Estimates for ideal, clean interfaces

| compound | functional | remark | separation work [J m-2] |
|---|---|---|---|
| hexagonal Ta4AlC3(0001) deposited on cubic InSb(111)A | surrogate r²SCAN+rVV10 | this method failed a lab check: work of separation | 2.76 |
| cubic NiAl(110) deposited on monoclinic As2Te3(001) | surrogate r²SCAN+rVV10 | this method failed a lab check: work of separation | 1.29 |
| rhombohedral Cs2O(10-14) deposited on tetragonal LaCuOSe(102) | surrogate r²SCAN+rVV10 | - | 0.72 |
| cubic NbN(100) deposited on tetragonal BiOBr(001) | surrogate r²SCAN+rVV10 | this method failed a lab check: work of separation | 0.58 |
| Fm-3m Cu(111) on P-3m1 CaMg2As2(0001) | surrogate r²SCAN+rVV10 | this method failed a lab check: work of separation | 1.37 |
| orthorhombic SrSn(010) deposited on cubic BaF2(111) | surrogate r²SCAN+rVV10 | this method failed a lab check: work of separation | 0.5 |
| hexagonal HfB2(10-11) deposited on cubic Si(110) | surrogate r²SCAN+rVV10 | this method failed a lab check: work of separation | 2.82 |
| R-3m KPrTe2(0001) on R-3m LiRhO2(0001) | surrogate r²SCAN+rVV10 | - | 0.9 |